Learned estimates of DFT results for possibly hypothetical materials:

Calculations on Au5Ba2Ge4P5Ru4 (space group Cmmm, #65) with ML-r²SCAN yield an estimated band gap of 0.00 eV.